A fitted model's guesses:

ML-HSE06+SOC run on junction between ZnS0.4375Te0.5625 and Ge, strained to Zn0.8125Mg0.1875Se (110) (remark: this method failed a lab check) finished: band offset VBM(ZnS0.4375Te0.5625) − VBM(Ge) = -1.06 eV
ML-HSE06+SOC run on junction between GaAs and Zn0.375Mg0.625S, strained to Ge (110) (remark: this method failed a lab check) finished: band offset VBM(GaAs) − VBM(Zn0.375Mg0.625S) = 2.19 eV
ML-HSE06+SOC run on junction between Si0.5Ge0.5 and Si0.78125Ge0.21875, strained to Si0.5Ge0.5 (110) (remark: this method failed a lab check) finished: band offset VBM(Si0.5Ge0.5) − VBM(Si0.78125Ge0.21875) = 0.18 eV
ML-HSE06+SOC run on junction between Al0.625Ga0.375N and In0.375Ga0.625N, strained to ZnO (0001) (remark: this method failed a lab check) finished: band offset VBM(Al0.625Ga0.375N) − VBM(In0.375Ga0.625N) = -0.60 eV
ML-HSE06+SOC run on junction between Zn0.8125Cd0.1875S0.875Te0.125 and ZnS0.6875Te0.3125, strained to GaAs (110) (remark: this method failed a lab check) finished: band offset VBM(Zn0.8125Cd0.1875S0.875Te0.125) − VBM(ZnS0.6875Te0.3125) = -0.42 eV
ML-HSE06+SOC run on Ge/AlP on Al0.5Ga0.5P(001) (remark: this method failed a lab check) finished: band offset VBM(Ge) − VBM(AlP) = 1.93 eV
ML-HSE06+SOC run on junction between Ge0.875Sn0.125 and Si0.09375Ge0.90625, strained to Si0.28125Ge0.71875 (110) (remark: this method failed a lab check) finished: band offset VBM(Ge0.875Sn0.125) − VBM(Si0.09375Ge0.90625) = 0.37 eV
ML-HSE06+SOC run on junction between In0.6875Al0.3125As0.9375Sb0.0625 and GaAs, strained to In0.8125Ga0.1875As (001) (remark: this method failed a lab check) finished: band offset VBM(In0.6875Al0.3125As0.9375Sb0.0625) − VBM(GaAs) = -0.32 eV
ML-HSE06+SOC run on junction between AlAs0.875Sb0.125 and In0.3125Al0.6875As0.6875P0.3125, strained to InP (001) (remark: this method failed a lab check) finished: band offset VBM(AlAs0.875Sb0.125) − VBM(In0.3125Al0.6875As0.6875P0.3125) = 0.12 eV
ML-HSE06+SOC run on GaN/In0.25Al0.0625Ga0.6875N on GaN(0001) (remark: this method failed a lab check) finished: band offset VBM(GaN) − VBM(In0.25Al0.0625Ga0.6875N) = -0.24 eV
ML-HSE06+SOC run on junction between CdS0.6875Te0.3125 and In0.375Al0.625As, strained to AlSb (001) (remark: this method failed a lab check) finished: band offset VBM(CdS0.6875Te0.3125) − VBM(In0.375Al0.625As) = -0.50 eV
ML-HSE06+SOC run on In0.9375Al0.0625As/Al0.25Ga0.75Sb on InP(001) (remark: this method failed a lab check) finished: band offset VBM(In0.9375Al0.0625As) − VBM(Al0.25Ga0.75Sb) = -0.66 eV
ML-HSE06+SOC run on Cd0.25Mg0.75Te/Cd0.875Mg0.125Te on CdTe(001) (remark: this method failed a lab check) finished: band offset VBM(Cd0.25Mg0.75Te) − VBM(Cd0.875Mg0.125Te) = -0.40 eV
ML-HSE06+SOC run on junction between AlAs0.125Sb0.875 and In0.125Al0.875As0.375Sb0.625, strained to In0.25Ga0.75Sb (001) (remark: this method failed a lab check) finished: band offset VBM(AlAs0.125Sb0.875) − VBM(In0.125Al0.875As0.375Sb0.625) = 0.01 eV
ML-HSE06+SOC run on junction between InAs and In0.6875Ga0.3125P, strained to InP (001) (remark: this method failed a lab check) finished: band offset VBM(InAs) − VBM(In0.6875Ga0.3125P) = 0.46 eV
ML-HSE06+SOC run on junction between In0.625Al0.375As and In0.4375Al0.5Ga0.0625As, strained to AlAs0.8125P0.1875 (001) (remark: this method failed a lab check) finished: band offset VBM(In0.625Al0.375As) − VBM(In0.4375Al0.5Ga0.0625As) = 0.15 eV
ML-HSE06+SOC run on junction between ZnS0.625Te0.375 and GaAs0.5625P0.4375, strained to GaAs (001) (remark: this method failed a lab check) finished: band offset VBM(ZnS0.625Te0.375) − VBM(GaAs0.5625P0.4375) = -0.32 eV
ML-HSE06+SOC run on junction between In0.875Ga0.125As0.125P0.875 and In0.6875Ga0.3125P, strained to Al0.75Ga0.25As (001) (remark: this method failed a lab check) finished: band offset VBM(In0.875Ga0.125As0.125P0.875) − VBM(In0.6875Ga0.3125P) = 0.16 eV
ML-HSE06+SOC run on junction between GaAs0.75P0.25 and Al0.0625Ga0.9375As0.75Sb0.25, strained to GaAs (001) (remark: this method failed a lab check) finished: band offset VBM(GaAs0.75P0.25) − VBM(Al0.0625Ga0.9375As0.75Sb0.25) = -0.43 eV
ML-HSE06+SOC run on Al0.9375Ga0.0625As/AlAs0.75P0.25 on GaAs(001) (remark: this method failed a lab check) finished: band offset VBM(Al0.9375Ga0.0625As) − VBM(AlAs0.75P0.25) = 0.13 eV
ML-HSE06+SOC run on junction between In0.5625Al0.4375As and AlAs0.875Sb0.125, strained to InP (001) (remark: this method failed a lab check) finished: band offset VBM(In0.5625Al0.4375As) − VBM(AlAs0.875Sb0.125) = 0.01 eV
ML-HSE06+SOC run on junction between GaN and In0.125Al0.6875Ga0.1875N, strained to In0.3125Al0.25Ga0.4375N (10−10) (remark: this method failed a lab check) finished: band offset VBM(GaN) − VBM(In0.125Al0.6875Ga0.1875N) = 0.33 eV
ML-HSE06+SOC run on junction between In0.4375Al0.5625As and Cd0.3125Mg0.6875S0.125Se0.875, strained to InP (110) (remark: this method failed a lab check) finished: band offset VBM(In0.4375Al0.5625As) − VBM(Cd0.3125Mg0.6875S0.125Se0.875) = 1.31 eV
ML-HSE06+SOC run on junction between In0.6875Ga0.3125As and Cd0.625Mg0.375Se, strained to GaAs (001) (remark: this method failed a lab check) finished: band offset VBM(In0.6875Ga0.3125As) − VBM(Cd0.625Mg0.375Se) = 1.18 eV